Approximate values from a learned model for materials that may not exist (not simulated directly):

ML-DFT-r2SCAN run on tetragonal Pt₃Pd₉In₄Y₁₆La₈ in P4̄m2, No. 115 finished: plasma frequency = 2.0 eV
ML-DFT-r2SCAN run on triclinic ordered Ca₂Mg₀.₅Zn₂.₅ in P1̄, No. 2 finished: plasma frequency = 4.2 eV
ML-DFT-r2SCAN run on tetragonal VMn₇Sc₂Ca₂H₆ in P4mm, No. 99 finished: plasma frequency = 1.8 eV
ML-r2SCAN, from the Fermi surface run on tetragonal CuTlS₂ in I4̄2d, No. 122 finished: mean plasma frequency = 0.3 eV
ML-DFT-r2SCAN run on orthorhombic RhMgSi₃ in Imm2, No. 44 finished: plasma frequency = 4.2 eV
ML-DFT-r2SCAN run on tetragonal PtRu₃La₂Ge₄ in P4̄m2, No. 115 finished: plasma frequency = 3.6 eV
ML-DFT-r2SCAN run on tetragonal Al₃PdAu₄Ba₂ in P4̄m2, No. 115 finished: plasma frequency = 4.2 eV
ML-DFT-r2SCAN run on tetragonal MnMgY₂ in P4/mmm, No. 123 finished: plasma frequency = 3.3 eV
ML-DFT-r2SCAN run on tetragonal Rh₂ScSi₂ in P4/nmm, No. 129 finished: plasma frequency = 4.1 eV
ML-DFT-r2SCAN run on tetragonal PtCa₂Si₂ in P4/mbm, No. 127 finished: plasma frequency = 3.2 eV
ML-DFT-r2SCAN run on tetragonal RhPd₂Ge in P4/mmm, No. 123 finished: plasma frequency = 4.0 eV
ML-DFT-r2SCAN run on hexagonal ordered Hf₂In₀.₅Al₀.₅C in P6̄m2, No. 187 finished: plasma frequency = 4.1 eV
ML-DFT-r2SCAN run on orthorhombic La₃PN in Cmcm, No. 63 finished: plasma frequency = 2.4 eV
ML-DFT-r2SCAN run on monoclinic MnTi₂C₃ in C2/m, No. 12 finished: plasma energy in r2SCAN = 3.2 eV
ML-DFT-r2SCAN run on tetragonal WRh₂PdCr₆V₆ in P4̄m2, No. 115 finished: plasma frequency = 3.0 eV
ML-DFT-r2SCAN run on NbGa2Al in I4/mmm finished: plasma frequency = 2.0 eV
ML-DFT-r2SCAN run on cubic PdIr₂Cu₈Sr₃ in Fm3̄m, No. 225 finished: plasma frequency = 2.8 eV
ML-DFT-r2SCAN run on monoclinic Pd₄Zn₂Al₈Sc₃Sr₃ in C2/m, No. 12 finished: plasma frequency = 3.1 eV
ML-DFT-r2SCAN run on MgZn2AsN in P-3m1 finished: plasma frequency = 1.8 eV
ML-DFT-r2SCAN run on monoclinic In₂₅Al₆Mg₅Ge₄ in P2/m, No. 10 finished: plasma frequency = 4.7 eV
ML-r2SCAN+U run on monoclinic Mn₄Eu₂PO₁₁ in Pm, No. 6 finished: plasma frequency = 0.5 eV
ML-r2SCAN, from the Fermi surface run on orthorhombic Cr₃CsS₃ in Fmmm, No. 69 finished: mean plasma frequency = 1.3 eV
ML-r2SCAN+rVV10 run on trigonal BiPd₂NdSb in P3m1, No. 156 finished: plasma frequency = 4.2 eV
ML-DFT-r2SCAN run on orthorhombic RhNbAs₂ in Pnma, No. 62 finished: plasma frequency = 2.9 eV